Estimates for ideal, clean interfaces

At the surrogate r2SCAN+rVV10 level, R-3m Sr2NI(10-14) on P63/mmc CaIn2P2(10-12) shows a work of separation of 1.21 J/m².
At the surrogate r2SCAN+rVV10 level, antimony triiodide (01-12)/barium triselenide (100) shows a work of separation of 0.48 J/m².
According to surrogate r2SCAN+rVV10, Hf2Te(100)/silver aluminum selenide (101) (remark: this method failed a lab check: work of separation) has a work of separation of 1.22 J/m².
According to surrogate r2SCAN+rVV10, RbYS2(0001)/potassium aurate (001) has a work of separation of 0.02 J/m².